The numbers that follow are not calculations or measurements: all are machine-learned estimates of what the specified method would give. Some random noise has been added.

Method: ML-predicted DFT-HSE06; property: binding energy (positive if they attract) (between neutral defects); structure: Ga on Sn's site next to interstitial N in rutile SnO2 (P42/mnm); value: about 1.51 eV.
ML-predicted DFT-HSE06 binding energy Eb for neutral defects (energy cost of separating the pair) for interstitial F next to interstitial Hf in zinc-blende ZnSe (F-43m): 3.0 eV.
For substitutional La on the Mo site in the first coordination shell of the S vacancy in single-layer MoS2, we find the ML-predicted DFT-HSE06 association energy (energy released on pairing, with all species neutral) to be about 2.8 eV.
System: the Se$_{\mathrm{As}}$-Ag$_{\mathrm{i}}$ associate in zinc-blende gallium(III) arsenide (F$\bar{4}$3m); functional: ML-predicted DFT-HSE06; pairing energy for neutral defects (energy cost of separating the pair): 0.1 eV.
The ML-predicted DFT-HSE06 result for the pair binding energy (neutral pair from neutral constituents, positive if bound) of a vacancy–Se defect pair (V_Ga–Se_O) in indium gallium zinc oxide (InGaZnO4) (#10, long-range-ordered alloy) is 3.51 eV.
With exchange and correlation described by ML-predicted DFT-HSE06, the binding energy (drop in energy from two distant neutral defects to one neutral pair) for an adsorbed Cu atom in the first coordination shell of an adsorbed Mo atom in single-layer MoTe2 is 2.17 eV.
Going by ML-predicted DFT-HSE06, the binding energy (positive if they attract) (between neutral defects) for the vacancy–Bi complex (V_Zr–Bi_Si) in zircon-type ZrSiO4 should be 5.6 eV.
